Estimated by a model fitted to DFT

Crystal & Theory & Remark & Work per unit area to separate the interface into two free surfaces [J/m^2] \\
\hline
I4/mmm Ba2ZrS4(001) on I23 Bi12SiO20(100) & surrogate r2SCAN+rVV10 & - & 0.73 \\
Pnma Nb$_{2}$C (100) grown on P3$_{1}$21 Se (10$\bar{1}$0) & surrogate r2SCAN+rVV10 & this method failed a lab check: work of separation & 3.78 \\
P6$_{3}$/mmc Nb$_{2}$GaC (0001) grown on R$\bar{3}$m Ba$_{3}$P$_{2}$O$_{8}$ (01$\bar{1}$5) & surrogate r2SCAN+rVV10 & this method failed a lab check: work of separation & 1.32 \\
P$\bar{6}$m2 WN (0001) grown on P6$_{3}$/mmc InGaO$_{3}$ (0001) & surrogate r2SCAN+rVV10 & this method failed a lab check: work of separation & 3.15 \\